ML-DFT (r2SCAN) gives an amorphous SiO2/HfO2 gate stack with 75% Ho–25% Ta oxide dipole layer (remark: a learned potential made the glass; this method failed a lab check; the HfO2 is largely crystalline) a threshold shift of -0.235 V.
ML-DFT (r2SCAN) predicts that an amorphous SiO2/HfO2 gate stack with 75% Dy–25% Lu oxide dipole layer (remark: a learned potential made the glass; this method failed a lab check; the HfO2 is largely crystalline) has a threshold shift of -0.346 V.
ML-DFT (r2SCAN) gives an amorphous SiO2/HfO2 gate stack with 75% Tc–25% Mg oxide dipole layer (remark: a learned potential made the glass; this method failed a lab check; the HfO2 is largely crystalline) a threshold shift of -0.256 V.
ML-DFT (r2SCAN) gives an amorphous SiO2/HfO2 gate stack with 50% Mo–50% P oxide dipole layer (remark: a learned potential made the glass; this method failed a lab check; the HfO2 is largely crystalline) a threshold shift of -0.358 V.
ML-DFT (r2SCAN) predicts that an amorphous SiO2/HfO2 gate stack with 50% La–50% Tl oxide dipole layer (remark: a learned potential made the glass; this method failed a lab check; the HfO2 is largely crystalline) has a threshold shift of -0.916 V.
ML-DFT (r2SCAN) gives an amorphous SiO2/HfO2 gate stack with 50% Al–50% Ge oxide dipole layer (remark: a learned potential made the glass; this method failed a lab check; the HfO2 is largely crystalline) a threshold shift of 0.121 V.
ML-DFT (r2SCAN) predicts that amorphous SiO2/HfO2 with an oxide layer of 50% Ba and 50% Ti, at 3.6×10¹⁴ cations/cm² (remark: a learned potential made the glass; this method failed a lab check; the HfO2 is largely crystalline) has a threshold shift of -0.776 V.
ML-DFT (r2SCAN) predicts that an amorphous SiO2/HfO2 gate stack with 75% Nb–25% Ga oxide dipole layer (remark: a learned potential made the glass; this method failed a lab check; the HfO2 is largely crystalline) has a threshold shift of -0.093 V.
ML-DFT (r2SCAN) gives an amorphous SiO2/HfO2 gate stack with 10.9×10¹⁴ cations/cm² in its 50% Tm–50% Nb oxide dipole layer (remark: a learned potential made the glass; this method failed a lab check; the HfO2 is largely crystalline) a threshold shift of -0.081 V.
ML-DFT (r2SCAN) predicts that amorphous SiO2/HfO2 with an oxide layer of Nb, at 10.9×10¹⁴ cations/cm² (remark: a learned potential made the glass; this method failed a lab check; the HfO2 is largely crystalline) has a threshold shift of -0.238 V.
ML-DFT (r2SCAN) gives an amorphous SiO2/HfO2 gate stack with 75% Ce–25% Be oxide dipole layer (remark: a learned potential made the glass; this method failed a lab check; the HfO2 is largely crystalline) a threshold shift of -0.424 V.
ML-DFT (r2SCAN) predicts that amorphous SiO2/HfO2 with an oxide layer of 50% B and 50% Pr (remark: a learned potential made the glass; this method failed a lab check; the HfO2 is largely crystalline) has a threshold shift of -0.423 V.
ML-DFT (r2SCAN) predicts that an amorphous SiO2/HfO2 gate stack with 75% Ga–25% Th oxide dipole layer (remark: a learned potential made the glass; this method failed a lab check; the HfO2 is largely crystalline) has a threshold shift of 0.017 V.
ML-DFT (r2SCAN) predicts that amorphous SiO2/HfO2 with an oxide layer of V (remark: a learned potential made the glass; this method failed a lab check; the HfO2 is largely crystalline) has a threshold shift of -0.233 V.
ML-DFT (r2SCAN) gives an amorphous SiO2/HfO2 gate stack with 75% Th–25% Ga oxide dipole layer (remark: a learned potential made the glass; this method failed a lab check; the HfO2 is largely crystalline) a threshold shift of -0.291 V.
ML-DFT (r2SCAN) gives an amorphous SiO2/HfO2 gate stack with 50% B–50% La oxide dipole layer (remark: a learned potential made the glass; this method failed a lab check; the HfO2 is largely crystalline) a threshold shift of -0.466 V.
ML-DFT (r2SCAN) predicts that amorphous SiO2/HfO2 with an oxide layer of 75% P and 25% Sc (remark: a learned potential made the glass; this method failed a lab check; the HfO2 is largely crystalline) has a threshold shift of -0.395 V.
ML-DFT (r2SCAN) predicts that an amorphous SiO2/HfO2 gate stack with 75% Cs–25% Ce oxide dipole layer (remark: a learned potential made the glass; this method failed a lab check; the HfO2 is largely crystalline) has a threshold shift of -1.641 V.
ML-DFT (r2SCAN) gives an amorphous SiO2/HfO2 gate stack with 75% Ta–25% C oxide dipole layer (remark: a learned potential made the glass; this method failed a lab check; the HfO2 is largely crystalline) a threshold shift of -0.316 V.
ML-DFT (r2SCAN) predicts that amorphous SiO2/HfO2 with an oxide layer of 75% B and 25% Eu (remark: a learned potential made the glass; this method failed a lab check; the HfO2 is largely crystalline) has a threshold shift of -0.270 V.
ML-DFT (r2SCAN) gives an amorphous SiO2/HfO2 gate stack with 75% Ho–25% Ce oxide dipole layer (remark: a learned potential made the glass; this method failed a lab check; the HfO2 is largely crystalline) a threshold shift of -0.411 V.
ML-DFT (r2SCAN) gives amorphous SiO2/HfO2 with an oxide layer of Ce (remark: a learned potential made the glass; this method failed a lab check; the HfO2 is largely crystalline) a threshold shift of -0.486 V.
ML-DFT (r2SCAN) predicts that amorphous SiO2/HfO2 with an oxide layer of 50% Li and 50% P (remark: a learned potential made the glass; this method failed a lab check; the HfO2 is largely crystalline) has a threshold shift of -0.735 V.
ML-DFT (r2SCAN) gives an amorphous SiO2/HfO2 gate stack with 75% Mo–25% Sn oxide dipole layer (remark: a learned potential made the glass; this method failed a lab check; the HfO2 is largely crystalline) a threshold shift of -0.230 V.
ML-DFT (r2SCAN) predicts that amorphous SiO2/HfO2 with an oxide layer of 75% La and 25% Eu (remark: a learned potential made the glass; this method failed a lab check; the HfO2 is largely crystalline) has a threshold shift of -0.597 V.
ML-DFT (r2SCAN) predicts that an amorphous SiO2/HfO2 gate stack with 75% Pb–25% Mg oxide dipole layer (remark: a learned potential made the glass; this method failed a lab check; the HfO2 is largely crystalline) has a threshold shift of -0.817 V.
ML-DFT (r2SCAN) predicts that an amorphous SiO2/HfO2 gate stack with 50% Cs–50% Nb oxide dipole layer (remark: a learned potential made the glass; this method failed a lab check; the HfO2 is largely crystalline) has a threshold shift of -1.214 V.
ML-DFT (r2SCAN) gives an amorphous SiO2/HfO2 gate stack with 75% Ho–25% Be oxide dipole layer (remark: a learned potential made the glass; this method failed a lab check; the HfO2 is largely crystalline) a threshold shift of -0.279 V.
ML-DFT (r2SCAN) predicts that a-SiO2/a-HfO2 (Cs oxide layer, 3.6×10¹⁴ cations cm⁻²) (remark: a learned potential made the glass; this method failed a lab check; the HfO2 is largely crystalline) has a threshold shift of -2.185 V.
ML-DFT (r2SCAN) gives amorphous SiO2/HfO2 with an oxide layer of Sc, at 10.9×10¹⁴ cations/cm² (remark: a learned potential made the glass; this method failed a lab check; the HfO2 is largely crystalline) a threshold shift of -0.118 V.
ML-DFT (r2SCAN) predicts that an amorphous SiO2/HfO2 gate stack with 50% Be–50% Pa oxide dipole layer (remark: a learned potential made the glass; this method failed a lab check; the HfO2 is largely crystalline) has a threshold shift of -0.064 V.
ML-DFT (r2SCAN) predicts that amorphous SiO2/HfO2 with an oxide layer of Ga, at 10.9×10¹⁴ cations/cm² (remark: a learned potential made the glass; this method failed a lab check; the HfO2 is largely crystalline) has a threshold shift of 0.134 V.